Within ML-DFT (r2SCAN), Ca3PdP2 [Pnma, #62] (remark: without LO-TO splitting) is found to have a highest Γ-point phonon frequency of 310 cm-1.
Within ML-r²SCANh, Ca6Ga6Si7O29 [P-42_1m, #113] (remark: without LO-TO splitting) is found to have a highest Γ-point phonon frequency of 1100 cm-1.
Mn2TiO4 [Fd-3m] was studied in ML-r²SCAN+U (remark: without LO-TO splitting), where its highest Γ-point phonon frequency equals 746 cm-1.
FeSn2F6 [P21/c] was studied in ML-r²SCAN+U (remark: without LO-TO splitting), where its highest Γ-point phonon frequency equals 474 cm-1.
Within ML-DFT (r2SCAN), LiAg2GaAl2O6 [R-3m, #166] (remark: without LO-TO splitting) is found to have a highest Γ-point phonon frequency of 762 cm-1.
Within ML-DFT (r2SCAN), Y4Au3Al [Pmm2, #25] (remark: without LO-TO splitting) is found to have a highest Γ-point phonon frequency of 212 cm-1.
HAgV2S4F4 [P2/c, #13] was studied in ML-DFT (r2SCAN) (remark: without LO-TO splitting), where its highest Γ-point phonon frequency equals 2249 cm-1.
Within ML-r²SCAN+rVV10, NaMgIrH4 [P2_1/m, #11] (remark: without LO-TO splitting) is found to have a highest Γ-point phonon frequency of 2128 cm-1.
Within ML-DFT (r2SCAN), NaLaN4O8 [Cmcm, #63] (remark: without LO-TO splitting) is found to have a highest Γ-point phonon frequency of 1572 cm-1.
Within ML-DFT (r2SCAN), Rb4Ta3NbO8F8 [Amm2, #38] (remark: without LO-TO splitting) is found to have a highest Γ-point phonon frequency of 943 cm-1.
K2MnP2S6 [P6_3/m, #176] was studied in ML-r²SCAN+rVV10 (remark: without LO-TO splitting), where its highest Γ-point phonon frequency equals 617 cm-1.
Within ML-HSEsol, dipotassium monoxide [Fm-3m, #225] (remark: without LO-TO splitting) is found to have a highest Γ-point phonon frequency of 218 cm-1.
Al2ZnCo2CuO8 [I-4m2, #119] was studied in ML-DFT (r2SCAN) (remark: without LO-TO splitting), where its highest Γ-point phonon frequency equals 742 cm-1.
Within ML-r²SCAN+U, BaTi2O4 [P2_1/m, #11] (remark: without LO-TO splitting) is found to have a highest Γ-point phonon frequency of 624 cm-1.
Within ML-DFT (r2SCAN), Y2HfN2S2 [I4/mmm, #139] (remark: without LO-TO splitting) is found to have a highest Γ-point phonon frequency of 625 cm-1.
Cs3BO3 [P63/m] was studied in ML-DFT (r2SCAN) (remark: without LO-TO splitting), where its highest Γ-point phonon frequency equals 1168 cm-1.